At the ML-r2SCAN+SOC level, lanthanum stannate (space group P2₁/c) shows a valence spin splitting of 0.0 meV.
According to ML-r2SCAN+SOC, radium fluoride (space group P-62m) has a valence spin splitting of 0.3 meV.
According to ML-r2SCAN+SOC, LaBa₂NaTe₄ (space group P2/m) has a valence spin splitting of 0.0 meV.
According to ML-r2SCAN+SOC, SnRb₂AsCl (space group P2₁/m) has a valence spin splitting of 0.0 meV.
According to ML-r2SCAN+SOC, YBiO2I2 (space group P-4m2) has a valence spin splitting of 9.4 meV.
At the ML-r2SCAN+SOC level, Ca₂SiSe₄ (space group P-1) shows a valence spin splitting of 0.0 meV.
At the ML-r2SCAN+SOC level, RbScMo2O8 (space group R3) shows a valence spin splitting of 0.3 meV.
At the ML-r2SCAN+SOC level, RbSb(CO3)2 (space group C2/c) shows a valence spin splitting of 0.0 meV.
At the ML-r2SCAN+SOC level, Ba₆Br₇Cl₅ (space group Amm2) shows a valence spin splitting of 0.1 meV.
At the ML-r2SCAN+SOC level, SrRa₄Te₅ (space group I4/mmm) shows a valence spin splitting of 0.0 meV.
According to ML-r2SCAN+SOC, CF₇TiO (space group Pbca) has a valence spin splitting of 0.0 meV.
At the ML-r2SCAN+SOC level, NaHgReO4 (space group Cmcm) shows a valence spin splitting of 0.0 meV.
According to ML-r2SCAN+SOC, aluminum tungstate (space group P2/c) has a valence spin splitting of 0.0 meV.
At the ML-r2SCAN+SOC level, Rb₂B₁₂F₁₂ (space group C2/c) shows a valence spin splitting of 0.0 meV.
At the ML-r2SCAN+SOC level, HfRb₂I₂F₄ (space group I4/mmm) shows a valence spin splitting of 0.0 meV.
At the ML-r2SCAN+SOC level, C₈H₆N₂O₅Ti (space group P-1) shows a valence spin splitting of 0.0 meV.
According to ML-r2SCAN+SOC, NaTl2ScI6 (space group R3) has a valence spin splitting of 9.7 meV.
According to ML-r2SCAN+SOC, TlHClF (space group Ima2) has a valence spin splitting of 2.5 meV.
At the ML-r2SCAN+SOC level, AuAgCs₂Br₆ (space group I4/mmm) shows a valence spin splitting of 0.0 meV.
According to ML-r2SCAN+SOC, Ba2ThO4 (space group Pbam) has a valence spin splitting of 0.0 meV.
According to ML-r2SCAN+SOC, ordered In₀.₅Al₀.₅O₂ (space group Cmmm) has a valence spin splitting of 0.0 meV.
At the ML-r2SCAN+SOC level, YLaSiS₅ (space group P1) shows a valence spin splitting of 2.8 meV.
According to ML-r2SCAN+SOC, YK₂Te₃ (space group P-1) has a valence spin splitting of 0.0 meV.
At the ML-r2SCAN+SOC level, TiYAgSeS₂ (space group Cmcm) shows a valence spin splitting of 0.0 meV.
According to ML-r2SCAN+SOC, AlPbBrCl₄ (space group C2/m) has a valence spin splitting of 0.0 meV.
According to ML-r2SCAN+SOC, Rb3KCl4 (space group Pmn21) has a valence spin splitting of 0.0 meV.
At the ML-r2SCAN+SOC level, GaHS (space group Cm) shows a valence spin splitting of 0.2 meV.
At the ML-r2SCAN+SOC level, Ag₅Na₅Fr₂F₁₂ (space group R3) shows a valence spin splitting of 5.6 meV.
According to ML-r2SCAN+SOC, CeAgNaCl₆ (space group P-1) has a valence spin splitting of 0.0 meV.
At the ML-r2SCAN+SOC level, CdCs₂I₂F₂ (space group I4/mmm) shows a valence spin splitting of 0.0 meV.
At the ML-r2SCAN+SOC level, PbInSeI (space group Pmmn) shows a valence spin splitting of 0.0 meV.
At the ML-r2SCAN+SOC level, Sr3TeO4I2 (space group Amm2) shows a valence spin splitting of 11.7 meV.